Properties predicted by machine learning for known or invented materials (not simulated directly)

With ML-r2SCAN meta-GGA, we obtain for Sc6As5Se in C2/m a longitudinal sound speed of 6.01 km/s.
With ML-r²SCAN+rVV10, we obtain for C20H12Ag3N14S6 in P-1 a longitudinal sound speed of 3.14 km/s.